Machine-learning estimates, not calculations

## cubic PbS (100)/monoclinic NdSe2 (100) interface
ML-predicted r²SCAN+rVV10 results
ideal work of separation: 0.83 J/m2